PtNi3Ag3O8 [C2/m]
functional: ML-r2SCAN+U
formation energy: -0.72 eV per atom

YNiSb [F-43m], N on Sb's site
functional: ML-HSE06
remark: further charges may be stable
transition level above valence band (+1/0): 0.02 eV

Co4AlSe8 [F-43m], v_Se^{×} defect, Se-rich
functional: ML-r2SCAN
formation energy: 1.73 eV

Ho7Zr5GaH7Rh7 [Cm]
functional: ML-r2SCAN
bulk modulus: 112 GPa